These calculated values have been blurred a little, so none is exact.

Within approximate PBE0, the metastable (+1/0) charge transition level above the VBM for the yttrium-zirconium pair (Y_{La}–Zr_{La}) in hexagonal lanthanum oxide (P-3m1) comes to about 5.16 eV.
System: Si on Zr's site next to a vacancy of O in monoclinic ZrO2 (P21/c); functional: approximate r²SCAN; metastable (+1/0) charge transition level above the VBM: about 3.29 eV.
Note that the approximate r²SCAN metastable (-1/-2) charge transition level above the VBM for the magnesium-hydrogen pair (Mg_{B}–H_{i}) in c-boron nitride is 2.86 eV.
Here the metastable (+2/+1) charge transition level above the VBM for the tantalum-nitrogen pair (Ta_{Hf}–N_{i}) in monoclinic hafnium oxide (P2_1/c) (remark: Ta_Hf–N_i can rearrange into a lower defect) is given by approximate r²SCAN as 1.59 eV.
At the approximate HSE06 level, the metastable (+2/+1) charge transition level above the VBM for the silicon-vacancy pair (Si_{Ga}–V_{O}) in monoclinic InGaZnO4 (IGZO) (P2/m, ordered arrangement of the alloy atoms) is about 2.2 eV.
Density functional theory with approximate r²SCAN puts the metastable (0/-1) charge transition level above the VBM for Zr on Y's site next to a vacancy of Y in cubic Y2O3 (Ia-3) at about 0.84 eV.
Within approximate r²SCAN, the metastable (+1/0) charge transition level above the VBM for an oxygen–yttrium divacancy (V_{O}–V_{Y}) in cubic yttrium oxide (Ia-3) comes to 0.39 eV.
Checked the approximate r²SCAN metastable (+2/+1) charge transition level above the VBM for As on Si's site next to P on Si's site in α-quartz SiO2 (P3221) and got about 1.9 eV.
